a-SiB₁.₄₄N₁.₅₆ (ρ = 2.443 g/cm³)
functional: ML-r2SCAN+rVV10
remark: a learned potential made the glass
formation energy: -0.60 eV/atom

a-Al₁₅.₄Si₁₃.₆P₅.₉O₆₅.₁
functional: ML-r2SCAN+rVV10
remark: a learned potential made the glass
formation energy: -2.94 eV/atom

FeTaAl amorphous alloy (atomic ratio Fe:Ta:Al = 65:18:17)
functional: ML-r2SCAN meta-GGA
remark: a learned potential made the glass
formation energy: 0.04 eV/atom

amorphous Hf78Al15Zr7 oxide
functional: ML-r2SCAN+rVV10
remark: a learned potential made the glass
formation energy: -3.66 eV/atom

a-Si₁₈.₅Ba₁₈.₅Al₇O₃₅.₈N₂₀.₁
functional: ML-r2SCAN+rVV10
remark: a learned potential made the glass
formation energy: -2.45 eV/atom

Co59B32P9 glass
functional: ML-r2SCAN meta-GGA
remark: a learned potential made the glass
formation energy: -0.09 eV/atom

a-Hf₂₄.₈Y₆.₉Ti₂.₈O₆₅.₅
functional: ML-r2SCAN+rVV10
remark: a learned potential made the glass
formation energy: -3.74 eV/atom

a-Sn₂₁.₉Si₆Zn₄.₂Ga₃.₂O₆₄.₇
functional: ML-r2SCAN+rVV10
remark: a learned potential made the glass
formation energy: -1.94 eV/atom

a-SiC:H (15 at.% Si, 75 at.% C and 10 at.% H, ρ = 2.014 g/cm³)
functional: ML-r2SCAN+rVV10
remark: a learned potential made the glass
formation energy: 0.46 eV/atom

a-GeSiSbS (atomic ratio Ge:Si:Sb:S = 50:10:13:27)
functional: ML-r2SCAN+rVV10
remark: a learned potential made the glass
formation energy: -0.06 eV/atom

a-Si₂₀.₁B₁₅.₂Al₅.₇O₃₄.₃N₂₄.₈
functional: ML-r2SCAN+rVV10
remark: a learned potential made the glass
formation energy: -2.00 eV/atom

a-PTe (atomic ratio P:Te = 46:54)
functional: ML-r2SCAN+rVV10
remark: a learned potential made the glass
formation energy: 0.18 eV/atom

amorphous Zn54Ga29As17 oxide
functional: ML-r2SCAN+rVV10
remark: a learned potential made the glass
formation energy: -1.74 eV/atom

amorphous Si61La23Al16 oxynitride with 26% N
functional: ML-r2SCAN+rVV10
remark: a learned potential made the glass
formation energy: -2.68 eV/atom

amorphous B39H22Si31N8 at 1.835 g/cm³
functional: ML-r2SCAN+rVV10
remark: a learned potential made the glass
formation energy: 0.02 eV/atom

amorphous Zn22Te78
functional: ML-r2SCAN+rVV10
remark: a learned potential made the glass
formation energy: -0.08 eV/atom

amorphous Zn62Sn24Ga10Nb4 oxide
functional: ML-r2SCAN+rVV10
remark: a learned potential made the glass
formation energy: -1.75 eV/atom

a-B₂₅.₂Ge₁₇.₅O₂₅.₇N₃₁.₅
functional: ML-r2SCAN+rVV10
remark: a learned potential made the glass
formation energy: -1.26 eV/atom

a-Zn₃₅.₁Zr₇.₃In₃.₂O₅₄.₄
functional: ML-r2SCAN+rVV10
remark: a learned potential made the glass
formation energy: -2.00 eV/atom

amorphous Al67Na23S10 oxide
functional: ML-r2SCAN+rVV10
remark: a learned potential made the glass
formation energy: -2.96 eV/atom

a-BaZrCO (atomic ratio Ba:Zr:C:O = 12:8:73:7, ρ = 2.420 g/cm³)
functional: ML-r2SCAN+rVV10
remark: a learned potential made the glass
formation energy: -0.34 eV/atom

a-GaInO (atomic ratio Ga:In:O = 69:19:12, ρ = 2.637 g/cm³)
functional: ML-r2SCAN+rVV10
remark: a learned potential made the glass
formation energy: -0.10 eV/atom

a-AlAsSbSe (atomic ratio Al:As:Sb:Se = 23:5:14:58)
functional: ML-r2SCAN+rVV10
remark: a learned potential made the glass
formation energy: -0.61 eV/atom

a-Al₂₆.₆Hf₅.₅Nb₄.₈O₆₃
functional: ML-r2SCAN+rVV10
remark: a learned potential made the glass
formation energy: -3.25 eV/atom